# Surrogate-model predictions (not simulated directly)

orthorhombic Mg6La5Ca (Cmmm), (131)-oriented surface by ML-r²SCAN => electron work function 3.23 eV
InGaAs (12.5% In)/InP interface (substrate: In0.625Al0.375As(001)) by ML-HSE06 + SOC (remark: this method failed a lab check) => valence band discontinuity ΔEv (positive if higher in In0.125Ga0.875As) 0.57 eV
interface between NiZn and Si(100), with segregated In by ML-r²SCAN => γ_int 0.47 J/m^2
film of Zn(0001) on rutile-structured SnO2(101) by ML-r2SCAN+rVV10 with HSE06 band edges => n-type barrier height -0.25 eV